Neural-network predictions for known or invented materials:

ML-HSE06 with spin–orbit coupling predicts that Hg0.1875Zn0.8125S0.25Se0.75/GaAs0.5P0.5 on GaAs(001) (remark: this method failed a lab check) has a barrier height for electrons going from Hg0.1875Zn0.8125S0.25Se0.75 to GaAs0.5P0.5 of 0.54 eV.
ML-r²SCAN+rVV10 predicts that bilayer InSe (remark: this method failed a lab check) has a separation work of 0.240 J/m2.
an ML model of a dielectric-dependent hybrid with spin–orbit coupling gives the Sr0.5Ba0.5HfO3/strontium stannate heterojunction (substrate: PbZr0.25Sn0.75O3(001)) (remark: this method failed a lab check) a barrier height for electrons going from Ba0.5Sr0.5HfO3 to SrSnO3 of -2.13 eV.
ML-r²SCAN+rVV10 gives the Li–Sb antisite pair in LiSb2Se4 (Fd-3m, cubic) (charge: 0) a site-exchange energy for two neighboring atoms of 0.41 eV.
ML-r2SCAN gives the Pt–Hf antisite pair in HfPt2Cu (I4/mmm, tetragonal) (charge: 0) a site-exchange energy for two neighboring atoms of 3.24 eV.
ML-r²SCAN+rVV10 predicts that Cs2SCl6 (Fm-3m, cubic) has a valence-band hole effective mass of 2.84 m0.
ML-HSE06 with spin–orbit coupling gives InAs0.6875P0.3125/Hg0.125Zn0.875S on ZnSe(001) (remark: this method failed a lab check) a barrier height for electrons going from InAs0.6875P0.3125 to Hg0.125Zn0.875S of 0.49 eV.
ML-r²SCAN+rVV10 with HSE06 band edges predicts that a film of dicalcium silicate (110) (Pnma) on alumina(0001) (R-3c) has a barrier height for holes going from Ca2SiO4 to Al2O3 of 0.80 eV.
ML-r²SCAN+U gives Zr4Mn3SbRuO15 (P21/c) (remark: without LO-TO splitting) a highest Γ-point phonon frequency of 738 cm-1.
an ML model of the study of adsorption in HSE06+D4 (starting from r²SCAN's structures) gives a Rh4Pd2Sc(10-11) slab (R-3m, rhombohedral) an adsorption energy of nitrogen from HSE06 with the D4 dispersion correction of -0.80 eV.
ML-r²SCAN+rVV10 with HSE06 band edges gives a film of SrGeTeO6(0001) (P312) on potassium bromide (110) (Fm-3m), fit 2 a barrier height for holes going from SrGeTeO6 to KBr of -0.74 eV.
ML-r2SCAN predicts that the (001) surface of ZrTi2Ni (Cmcm) has an E_vac − EF of 3.84 eV.